At the ML-r2SCAN+rVV10 level, Cr2FeTcI2F6 [R-3] shows a bulk modulus of 33.7 GPa.
At the ML-r2SCAN+rVV10 level, SrBi2S4 [Cmcm] shows a bulk modulus of 60 GPa.